K12Br10NCl4F (301) [P4/nmm] by ML-r2SCAN+rVV10 -> specific surface energy 0.27 J m⁻²
beta-Be3N2 (10-12) by ML-DFT (r2SCAN) -> specific surface energy 1.88 J m⁻²
La2NTe [P4/nmm], (001) surface by ML-DFT (r2SCAN) -> specific surface energy 0.32 J m⁻²
MgAg2O2 (010) [P21/c] by ML-DFT (r2SCAN) -> specific surface energy 0.97 J m⁻²
(OPd6)(Pd2) [C2/m], (110) surface by ML-r2SCAN+rVV10 -> specific surface energy 1.82 J m⁻²
MoAuS [Pmma], (010) surface by ML-DFT (r2SCAN) -> specific surface energy 0.38 J m⁻²
Sr4MgSi2N6 [Fddd], (011) surface by ML-DFT (r2SCAN) -> specific surface energy 1.07 J m⁻²
filled skutterudite Ru4EuSb12 (100) by ML-DFT (r2SCAN) -> specific surface energy 0.92 J m⁻²